Na2Mn3S4 (sodium manganese sulfide) (space group Fddd), 300 K / ML-r2SCAN / κ_lat 1.26 W/m·K
Na6CoSe4 (sodium cobalt selenide) (space group P63mc), 300 K / ML-r2SCAN / κ_lat 1.10 W/m·K